Rough figures, taken from calculations and perturbed at random

## polar orthorhombic HfO2, Sr occupying one Hf site as a nearest neighbour of substitutional F on the O site
approximate HSE06 results
remark: the host may rearrange around F_O–Sr_Hf(+1)
binding energy (positive if they attract) (F_O(+1) + Sr_Hf(0) → F_O–Sr_Hf(+1)): 0.6 eV

## 4H-SiC, B occupying one C site adjacent to the Si vacancy
approximate HSE06 results
remark: B_C–v_Si can rearrange into a lower defect; v_Si can rearrange into a lower defect
binding energy of the -3 complex: 0.22 eV